Learned estimates of DFT results for known or invented materials (not first-principles results).

According to ML-DFT (r2SCAN), rhombohedral Sc-In-Al compound Sc6In5Al (space group R-3m) (remark: probably metallic, and in good metals electrons carry most of the heat) has a minimal lattice thermal conductivity (k_min) of 0.692 W/m·K.
At the ML-r2SCAN+U level, monoclinic lutetium indium fluoride LuInF6 (space group C2) shows a minimal lattice thermal conductivity (k_min) of 0.735 W/m·K.
According to ML-r2SCAN+rVV10, monoclinic PdSiSeS2 (space group C2/m) has a minimal lattice thermal conductivity (k_min) of 0.493 W/m·K.
At the ML-DFT (r2SCAN) level, tetragonal yttrium rhodium selenide Y5RhSe4 (space group I4/mmm) (remark: probably metallic, and in good metals electrons carry most of the heat) shows a minimal lattice thermal conductivity (k_min) of 0.670 W/m·K.
At the ML-DFT (r2SCAN) level, ScYTeO6 (space group P312) shows a minimal lattice thermal conductivity (k_min) of 1.51 W/m·K.
At the ML-DFT (r2SCAN) level, orthorhombic Ni-Ir compound Ni4Ir5 (space group Immm) (remark: probably metallic, and in good metals electrons carry most of the heat) shows a minimal lattice thermal conductivity (k_min) of 1.14 W/m·K.
According to ML-DFT (r2SCAN), tetragonal W-Ni-Pt compound WNiPt6 (space group I4/mmm) (remark: probably metallic, and in good metals electrons carry most of the heat) has a minimal lattice thermal conductivity (k_min) of 0.824 W/m·K.
At the ML-DFT (r2SCAN) level, orthorhombic SrFe5Sn2B6Mo6 (space group Immm) (remark: probably metallic, and in good metals electrons carry most of the heat) shows a minimal lattice thermal conductivity (k_min) of 1.25 W/m·K.
At the ML-DFT (r2SCAN) level, tetragonal Hf2Zr3Sc8TiMn4 (space group I4/mmm) (remark: probably metallic, and in good metals electrons carry most of the heat) shows a minimal lattice thermal conductivity (k_min) of 0.719 W/m·K.
According to ML-r2SCAN+rVV10, triclinic C10H14B2SrCl4V2O4 (space group P-1) has a minimal lattice thermal conductivity (k_min) of 0.791 W/m·K.
At the ML-DFT (r2SCAN) level, hexagonal Sr-Mg-Ti compound SrMg3Ti2 (space group P6/mmm) (remark: probably metallic, and in good metals electrons carry most of the heat) shows a minimal lattice thermal conductivity (k_min) of 0.725 W/m·K.
At the ML-DFT (r2SCAN) level, monoclinic LaScMn2Ru2C4 (space group Cm) (remark: probably metallic, and in good metals electrons carry most of the heat) shows a minimal lattice thermal conductivity (k_min) of 1.18 W/m·K.
At the ML-DFT (r2SCAN) level, hexagonal Sr-Au-Al-In compound SrAuAl2In (space group P63mc) (remark: probably metallic, and in good metals electrons carry most of the heat) shows a minimal lattice thermal conductivity (k_min) of 0.593 W/m·K.
At the ML-DFT (r2SCAN) level, hexagonal Sr-Cu-In compound SrCu4In6 (space group P-6m2) (remark: probably metallic, and in good metals electrons carry most of the heat) shows a minimal lattice thermal conductivity (k_min) of 0.579 W/m·K.
According to ML-DFT (r2SCAN), hexagonal W-Cu compound WCu7 (space group P-6m2) (remark: probably metallic, and in good metals electrons carry most of the heat) has a minimal lattice thermal conductivity (k_min) of 1.01 W/m·K.
According to ML-DFT (r2SCAN), Mg8Ag2Ga (space group C2/m) (remark: probably metallic, and in good metals electrons carry most of the heat) has a minimal lattice thermal conductivity (k_min) of 0.734 W/m·K.